Machine-learning estimates, not calculations

Compound	Functional	Remark	Result
cubic YZn(110) deposited on orthorhombic Ag2BaSnSe4(001)	ML-r2SCAN+rVV10	this method failed a lab check: work of separation	separation work 1.93 J m⁻²
Ir (110)/InTe (111) stack	ML-r2SCAN+rVV10	-	separation work 2.89 J m⁻²
BaPd (010)/Pt (110) stack	ML-r2SCAN+rVV10	-	separation work 2.48 J m⁻²
Ca(111) on N-ended MoN(11−20) (δ-MoN structure)	ML-r2SCAN+rVV10	this method has passed no lab check, and failed one on pairs that react	ideal work of separation (W<sub>sep</sub>) 2.64 J m⁻²